Machine-learning estimates, not calculations

Calculations on Fe_{i}-Zn_{Si} in elemental silicon with ML-predicted HSE06 yield a pairing energy ((Zn_{Si}–Fe_{i})′ from Zn_{Si}′′ + Fe_{i}•, energy released on pairing) of 1.3 eV.
With ML-HSE06, we obtain for H_{i}-N_{Si} in 4H-carborundum [P6_3mc, No. 186] a pairing energy ((N_{Si}–H_{i})× from N_{Si}• + H_{i}′, energy released on pairing) of 2.37 eV.
With surrogate HSE06, we obtain for Fe_{i}-Mo_{Zr} in monoclinic zirconium oxide (remark: shallow levels aren't counted) an ε(+/0) − E_v of 3.67 eV.
Calculations on Se_{O}-Al_{Hf} in hafnium dioxide [Pca2_1, No. 29] with estimated HSE06 (remark: shallow levels aren't counted) yield an ε(5+/3+) − E_v of 1.16 eV.